- TiB2 on AlN(10-10): ML-r²SCAN with HSE06 band edges (remark: this method failed a lab check) electron Schottky barrier 2.56 eV
- Ni2In/InGaAs2(001) contact: ML-r²SCAN with HSE06 band edges (remark: this method failed a lab check) electron Schottky barrier -0.03 eV
- Pd3B on ZnSe(001): ML-r²SCAN with HSE06 band edges (remark: this method failed a lab check) electron Schottky barrier 1.15 eV
- Pt3Si/F-terminated diamond(001) contact: ML-r²SCAN with HSE06 band edges (remark: this method failed a lab check) electron Schottky barrier 1.90 eV
- Hf5Ge3/3C-SiC(001) contact: ML-r²SCAN with HSE06 band edges (remark: this method failed a lab check) electron Schottky barrier 0.45 eV
- Au2Ga on AlGaN2(000-1): ML-r²SCAN with HSE06 band edges (remark: this method failed a lab check) electron Schottky barrier 2.25 eV
- NbB on 6H-SiC(000-1): ML-r²SCAN with HSE06 band edges (remark: this method failed a lab check) electron Schottky barrier 1.35 eV
- ScGa/O-terminated diamond(001) contact: ML-r²SCAN with HSE06 band edges (remark: this method failed a lab check) electron Schottky barrier 3.37 eV
- YIr on GaSb(001): ML-r²SCAN with HSE06 band edges (remark: this method failed a lab check) electron Schottky barrier 0.14 eV
- PtSn2 on ZnO(000-1): ML-r²SCAN with HSE06 band edges (remark: this method failed a lab check) electron Schottky barrier 0.44 eV
- Zr2Ag/ZnSe(001) contact: ML-r²SCAN with HSE06 band edges (remark: this method failed a lab check) electron Schottky barrier 0.77 eV
- HfRu/AlGaSb2(001) contact: ML-r²SCAN with HSE06 band edges (remark: this method failed a lab check) electron Schottky barrier 0.51 eV
- ZrGe/AlN(0001) contact: ML-r²SCAN with HSE06 band edges (remark: this method failed a lab check) electron Schottky barrier 2.41 eV
- PtGe2 on AlGaN2(000-1): ML-r²SCAN with HSE06 band edges (remark: this method failed a lab check) electron Schottky barrier 2.28 eV
- NiGe/α-Ga2O3(0001) contact: ML-r²SCAN with HSE06 band edges (remark: this method failed a lab check) electron Schottky barrier 1.29 eV
- LaPt5 on ZnO(000-1): ML-r²SCAN with HSE06 band edges (remark: this method failed a lab check) electron Schottky barrier 0.42 eV